# Surrogate-model predictions for real and hypothetical materials (not calculations)

When the cubic SrZrO3(110)/KZnF3(110) interface is calculated with ML-r²SCAN+rVV10, the interface dipole is -0.60 eV. We ran ML-DFT-r2SCAN on Ir3Co4Ag in #139 and found that its interband ε2 (1.25 eV) is 53.3. When La2Y4Sc5In6 in #71 is calculated with ML-DFT-r2SCAN, the interband ε2 (3 eV) is 10.7. We ran ML-r²SCAN with spin–orbit coupling on Ca4Zr3Pt3S16 in #11 and found that its r2SCAN gap with the coupling is 1.00 eV. We ran ML-r²SCAN+rVV10 on Hf7Sc5Sn7Te9 in #62 and found that its vibrational free energy (298 K) is -41 meV/atom. When ordered ScIn0.75Ga0.25 in #166 is calculated with ML-DFT-r2SCAN, the interband ε2 (1.25 eV) is 30.3. When AlVO4 in Pbcn is calculated with ML-DFT-r2SCAN, the reflectance below the gap is 0.169. When RbCrHgSe4 in #6 is calculated with ML-r²SCAN+rVV10, the magnon bandwidth is 60 meV.